Surrogate-model predictions

α-Pt2Si (100)/tetragonal Sn (100) by surrogate r2SCAN+rVV10 => work of separation per unit area 1.9 J/m2
Fm-3m ZrB12(110) on Pm-3m YbIn(110) by surrogate r2SCAN+rVV10 => work of separation per unit area 3 J/m2
Pnma HfSi(001) on P-3m1 SrMg2N2(10-11) by surrogate r2SCAN+rVV10 (remark: this method failed a lab check: work of separation) => work of separation per unit area 1.8 J/m2
cubic CdS (100)/orthorhombic Pb2OClF (010) by surrogate r2SCAN+rVV10 => work of separation per unit area 1.2 J/m2
Pm-3m TmAu(110) on P-6m2 NbN(10-10) by surrogate r2SCAN+rVV10 => work of separation per unit area 2.6 J/m2
Im-3m W(100) on Pm-3m LaSn3(100) by surrogate r2SCAN+rVV10 => work of separation per unit area 3.2 J/m2
monoclinic Ni5Ge3 (110)/cubic HfRu (100) by surrogate r2SCAN+rVV10 => work of separation per unit area 4.4 J/m2
bcc V (100)/tetragonal NaMgAs (001) by surrogate r2SCAN+rVV10 (remark: this method failed a lab check: work of separation) => work of separation per unit area 0.8 J/m2
In(101) on PdSi(111) (MnP structure) by surrogate r2SCAN+rVV10 (remark: this method has passed no lab check, and failed one on pairs that react) => interface separation energy 1.7 J/m2
tetragonal Hf5Te4 (110)/C49 ZrSi2 (001) by surrogate r2SCAN+rVV10 => work of separation per unit area 2 J/m2
rhombohedral Ti8C5 (01-12)/fcc Pt (100) by surrogate r2SCAN+rVV10 => work of separation per unit area 4.8 J/m2
hexagonal NiSb (10-10)/bcc W (100) by surrogate r2SCAN+rVV10 => work of separation per unit area 3.2 J/m2
rhombohedral MoB2 (10-14)/rhombohedral Ba3Nb2O8 (01-12) by surrogate r2SCAN+rVV10 (remark: this method failed a lab check: work of separation) => work of separation per unit area 1.2 J/m2
trigonal Sm2O2S (0001)/orthorhombic MgGeN2 (100) by surrogate r2SCAN+rVV10 => work of separation per unit area 1.5 J/m2
orthorhombic YGe (001)/orthorhombic ThS2 (001) by surrogate r2SCAN+rVV10 (remark: this method failed a lab check: work of separation) => work of separation per unit area 1.3 J/m2
Ibam V6Si5(010) on Pm-3m CsPbF3(100) by surrogate r2SCAN+rVV10 (remark: this method failed a lab check: work of separation) => work of separation per unit area 1.2 J/m2
P63/mmc Zr(0001) on F-43m InP(110) by surrogate r2SCAN+rVV10 (remark: this method failed a lab check: work of separation) => work of separation per unit area 2.8 J/m2
Hf (0001) on top of NiGe (011) (MnP type) by surrogate r2SCAN+rVV10 (remark: this method has passed no lab check, and failed one on pairs that react) => interface separation energy 3.9 J/m2
cubic AuZn (111)/cubic LuS (100) by surrogate r2SCAN+rVV10 => work of separation per unit area 1.8 J/m2
Ca (001) on top of TaN (110) (rock salt structure) by surrogate r2SCAN+rVV10 (remark: this method has passed no lab check, and failed one on pairs that react) => interface separation energy 2.9 J/m2
orthorhombic CuTe (001)/tetragonal TaMoN (001) by surrogate r2SCAN+rVV10 => work of separation per unit area 1.1 J/m2
B20 PdGa (100)/rhombohedral GaBO3 (10-14) by surrogate r2SCAN+rVV10 (remark: this method failed a lab check: work of separation) => work of separation per unit area 0.7 J/m2
Pnma CaTiO3(010) on Pm-3m KTaO3(110) by surrogate r2SCAN+rVV10 => work of separation per unit area 0.8 J/m2
Pnma AlO2H(100) on Cmcm BaZnOS(010) by surrogate r2SCAN+rVV10 => work of separation per unit area 0.4 J/m2